formula  symmetry  case  theory  remark  result
tetragonal La2Pt3PdZn4  P-4m2  -  ML-r²SCAN  -  bulk elastic modulus 115 GPa
Zn(0001) on MoB(110) (α-MoB structure)  -  -  ML-r2SCAN+rVV10  this method failed a lab check  reversible work per unit area to separate the interface into two free surfaces 2.25 J/m2
MoSSe monolayer (Se side down)/ZrSiS interface  -  -  ML-r2SCAN+rVV10  -  rigid work of separation 0.30 J/m2
Y6Te5Se  C2/m  (10-1) surface  ML-r²SCAN  -  γ_surf 0.44 J/m2